Approximate values from a learned model for known or invented materials (not first-principles results).

crystal & functional & remark & result \\
\hline
a-SiO₂/a-HfO₂ heterostructure with a ternary oxide interlayer of 75 cation% Be and 25 cation% Li & ML-r2SCAN & a learned potential made the glass; this method failed a lab check; the HfO2 is largely crystalline & ΔVT -0.226 V \\
Fm-3m Al(110) on Fm-3m PbSe(100) & ML-r2SCAN+rVV10 & this method failed a lab check & work of separation 0.75 J/m² \\